ML estimates (not calculations).

Calculations on hexagonal Y₃In in P6₃/mmc, hexagonal with ML-r2SCAN meta-GGA yield a solar absorptance at zero transmittance of 47.2 %.
With ML-r2SCAN meta-GGA, we obtain for Sr3NiIn3Ge2 in P-62m a solar absorptance at zero transmittance of 44.5 %.
Calculations on HfTi4Pd in P4/mmm with ML-r2SCAN meta-GGA yield a solar absorptance at zero transmittance of 37.8 %.
With ML-r2SCAN meta-GGA, we obtain for tetragonal La₂P₄GaAs₃ in P4̄m2, tetragonal a solar absorptance at zero transmittance of 46.9 %.
Calculations on rhombohedral LiCu₄As₂ in R3̄m, rhombohedral with ML-r2SCAN meta-GGA yield a solar absorptance at zero transmittance of 52.1 %.
Calculations on ZrTi5B2N2 in R3 with ML-r2SCAN meta-GGA yield a solar absorptance at zero transmittance of 47.2 %.
With ML-r2SCAN meta-GGA, we obtain for cubic CaScIrGa in F4̄3m, cubic a solar absorptance at zero transmittance of 40.8 %.
Calculations on tetragonal RhInSn in I4/mmm, tetragonal with ML-r2SCAN meta-GGA yield a solar absorptance at zero transmittance of 41.9 %.
With ML-r2SCAN+rVV10, we obtain for monoclinic LaPdZrSe₃ in Pm, monoclinic a solar absorptance at zero transmittance of 65.1 %.
Calculations on Ti4AlV4CuAsN4 in P4/nmm with ML-r2SCAN meta-GGA yield a solar absorptance at zero transmittance of 42.9 %.
With ML-r2SCAN meta-GGA, we obtain for tetragonal Sm₂Pt₃CuGe₄ in P4̄m2, tetragonal a solar absorptance at zero transmittance of 41.7 %.
With ML-r2SCAN meta-GGA, we obtain for Li4Co14Sn10Mo3Rh6 in P-6m2 a solar absorptance at zero transmittance of 42.7 %.